These calculated values have been blurred a little, so none is exact.

The VBO (CdSiAs2 − Pb2ZrTiO6) obtained with approximate r²SCAN+rVV10 with HSE06 band edges for the tetragonal CdSiAs2(110)/tetragonal Pb2ZrTiO6(100) [perovskite (110)] heterojunction is 1.91 eV.
For arsenic at the nitrogen position next to a vacant gallium site (As_N–Va_Ga) in GaN (remark: As_N–v_Ga can rearrange into a lower defect), we find the approximate r2SCAN lowest calculated energy vs. the NN pair (charge -3, separation 3.74 Å) to be about 1.89 eV.
The value we adopt for the approximate HSE06 pair binding energy (energy cost of separating the pair) for neutral pair from neutral constituents of magnesium at the hafnium position next to tin at the hafnium position (Mg_Hf–Sn_Hf) in baddeleyite-type HfO2 is 0.1 eV.
Result for nitrogen at the oxygen position next to a vacant oxygen site (N_O–Va_O) in rhombohedral AlLaO3 (R-3c), approximate HSE06 level, pair binding energy (energy cost of separating the pair) for neutral pair from neutral constituents: 2.47 eV.
The approximate r²SCAN (Ansatz, on VASP's structure) prediction for the bulk-to-site segregation energy of Se in a void of the film (site 1, with 1 Ti, 4 Ge and 4 Si as neighbours) at a contact of amorphous Ti0.50(Si,Ge)0.50 on Si0.5Ge0.5, sample 3 is -1.59 eV.
For the interfacial segregation energy (Si bulk reference) of substitutional Al on Ge or Si sites at the Si0.5Ge0.5/Si(111) interface (1.95×10¹⁴ per cm²) (remark: the alloy is an ordered stand-in), approximate HSE06 yields -0.3 eV.
